Within ML-r2SCAN with HSE06 band edges, a Mg_Cu center in Cu2GaO2N [Cmc21] (remark: further charges may be stable) is found to have a (1+/0) thermodynamic transition level above the valence band edge of 1.74 eV. FeSeF [R3m] was studied in ML-HSE06+D3, where its heat of formation equals -1.22 eV per atom.